{"compound": "Ca₂In₄CuBi₃", "space_group": "P4̄m2", "method": "ML-DFT (r2SCAN)", "imaginary part of the interband dielectric function at 1.25 eV": 33}
{"compound": "Rb₄CaBr₆", "space_group": "R3̄c", "method": "ML-r²SCAN+rVV10", "Debye temperature from the first moment of the phonon density of states [K]": 167}
{"compound": "AgInPbS₄", "space_group": "Cc", "method": "ML-DFT (r2SCAN)", "strongest infrared line wavenumber [cm-1]": 192}
{"compound": "MnWPt₆", "space_group": "P6̄m2", "method": "ML-DFT (r2SCAN)", "lowest principal unscreened plasma frequency [eV]": 2.3}
{"compound": "HfSc₆S₈", "space_group": "P3m1", "method": "ML-DFT (r2SCAN)", "ρ_0λ product [×10⁻¹⁶ Ω m²]": 22}
{"compound": "Zn₃MoN₄", "space_group": "Pmn2₁", "method": "ML-DFT (r2SCAN)", "Frohlich coupling strength for holes": 1.1}
{"compound": "CsSiBi₇PbS₁₄", "space_group": "P1", "method": "ML-r²SCAN with spin–orbit coupling", "spin-splitting parameter α of the conduction band [eV Å]": 0.821}
{"compound": "Bi₂O₂(SO₃)", "space_group": "Pc", "method": "ML-DFT (r2SCAN)", "vibrational Helmholtz energy A_vib at 100 K [meV per atom]": 60}